Machine-learning estimates, not calculations

ML-estimated HSE06 predicts that the Si_Al-Te_O pair in θ-Al2O3 (C2/m) (remark: shallow levels aren't counted) has a thermodynamic charge transition level (+1/-1) from the valence band of 5.81 eV. surrogate HSE06 predicts that S substituting for O and the Be monovacancy on neighbouring sites in alpha-BeO (remark: shallow levels aren't counted) has a +1/0 level, VBM-referenced of 1.89 eV.